Machine-learning estimates, not calculations

Q: What does ML-predicted r²SCAN+rVV10 give for the cubic TaC(100)/orthorhombic Ni2Si(100) interface?
A: The work of separation is 3.57 J/m².

Task: estimate the ML-predicted r²SCAN+rVV10 result for Cu(111) on top of Nb-terminated Nb2AlC(0001) (211 MAX type) (remark: this method has passed no lab check, and failed one on pairs that react).
Answer: work of separation 4.28 J/m²

Task: estimate the ML-predicted r²SCAN+rVV10 result for the trigonal PtSe2(0001)/B1 NdTe(100) interface.
Answer: work of separation 0.93 J/m²

Q: What does ML-predicted r²SCAN+rVV10 give for the tetragonal ScVO4(100)/tetragonal BaS3(100) interface?
A: The work of separation is 0.52 J/m².